Estimates for ideal, clean interfaces

Task: estimate the estimated r²SCAN+rVV10 result for I4/mmm Ba2HfS4(001) on F-43m InSb(110).
Answer: separation work 0.4 J m⁻²

Task: estimate the estimated r²SCAN+rVV10 result for I41/amd Mo2N(001) on Pa-3 ZnSe2(100) (remark: this method failed a lab check: work of separation).
Answer: separation work 2.9 J m⁻²

Q: What does estimated r²SCAN+rVV10 give for FePt(101) on a Cu₃Au(111) substrate?
A: The separation work is 3.5 J m⁻².

Q: What does estimated r²SCAN+rVV10 give for Yb(100) on a perovskite CaSnO₃(010) substrate (remark: this method failed a lab check: work of separation)?
A: The separation work is 3.1 J m⁻².

Q: What does estimated r²SCAN+rVV10 give for Pnnm Zr2Se(100) on R-3m KTbS2(0001) (remark: this method failed a lab check: work of separation)?
A: The separation work is 0.3 J m⁻².

Q: What does estimated r²SCAN+rVV10 give for Cmc21 BaZnF4(010) on I4mm Pb2ZrTiO6(100) [perovskite (110)]?
A: The separation work is 0.8 J m⁻².

Q: What does estimated r²SCAN+rVV10 give for Y₂BiO₂(103) on a Be(0001) substrate?
A: The separation work is 1.5 J m⁻².

Q: What does estimated r²SCAN+rVV10 give for Pb(111) on top of CaTiO₃(001) (orthorhombic perovskite type) (remark: this method failed a lab check: a work of adhesion's change between two substrates)?
A: The ideal work of separation (W_sep) is 0.4 J m⁻².

Task: estimate the estimated r²SCAN+rVV10 result for Co₂MnGe(110) on a CeO₂(110) substrate (remark: this method failed a lab check: work of separation).
Answer: separation work 2.3 J m⁻²

Task: estimate the estimated r²SCAN+rVV10 result for AuSn₄(001) on a ZrN(100) substrate.
Answer: separation work 1.2 J m⁻²

Q: What does estimated r²SCAN+rVV10 give for Cd(0001) on a Zr₅Si₃(0001) substrate?
A: The separation work is 2.3 J m⁻².

Task: estimate the estimated r²SCAN+rVV10 result for La₄Ti₃O₁₂(0001) on a La₂Pd₂O₅(110) substrate.
Answer: separation work 1.7 J m⁻²

Task: estimate the estimated r²SCAN+rVV10 result for Cmce BaB2Se6(001) on Pnnm PtO2(010).
Answer: separation work 0.9 J m⁻²

Task: estimate the estimated r²SCAN+rVV10 result for C2/m GaTe(20-1) on Fm-3m KF(100).
Answer: separation work 0.2 J m⁻²

Task: estimate the estimated r²SCAN+rVV10 result for NiSb₂(101) on a MgSe₂(110) substrate (remark: this method failed a lab check: work of separation).
Answer: separation work 0.7 J m⁻²

Q: What does estimated r²SCAN+rVV10 give for P63/mmc BN(0001) on R-3m CaCN2(11-20)?
A: The separation work is 0.4 J m⁻².